# Properties predicted by machine learning for known or invented materials

[an ML model of a dielectric-dependent hybrid + SOC] junction between β-Al1.25In0.25Ga0.5O3 and β-(Al0.125Ga0.875)2O3 grown on β-Al0.75In0.25GaO3(001) (remark: this method failed a lab check): electron barrier from the first layer into the second = -0.46 eV
[an ML model of a dielectric-dependent hybrid + SOC] Ba0.5Pb0.5Hf0.25Sn0.75O3/LaAl0.5Sc0.5O3 on BiScO3(001) (remark: this method failed a lab check): electron barrier from the first layer into the second = 1.91 eV
[an ML model of a dielectric-dependent hybrid + SOC] junction between β-Al0.75In0.25GaO3 and β-AlGaO3 grown on β-In0.25Ga1.75O3(001) (remark: this method failed a lab check): electron barrier from the first layer into the second = 0.39 eV
[an ML model of a dielectric-dependent hybrid + SOC] junction between NaTaO3 and KNbO3 grown on SrTiO3(001) (remark: this method failed a lab check): electron barrier from the first layer into the second = -1.17 eV